Cu2GaGe in Pmmn, No. 59
functional: ML-DFT (r2SCAN)
bulk modulus: 106 GPa

CuPd4Se8 in R-3m, No. 166
functional: ML-DFT (r2SCAN)
bulk modulus: 57 GPa

La2Y2Be2AlRu2 in Cc, No. 9
functional: ML-DFT (r2SCAN)
bulk modulus: 67 GPa

AgTiVO5 in Cc, No. 9
functional: ML-DFT (r2SCAN)
bulk modulus: 91 GPa

Co5Al4Si4 in P-43m
functional: ML-DFT (r2SCAN)
bulk modulus: 180 GPa

La8CuAu5 in R-3m
functional: ML-DFT (r2SCAN)
bulk modulus: 49.7 GPa

lead aluminate in P1, No. 1
functional: ML-DFT (r2SCAN)
bulk modulus: 60 GPa

Y5Ga4Ni4Au5 in I4/mmm, No. 139
functional: ML-r²SCAN+rVV10
bulk modulus: 113 GPa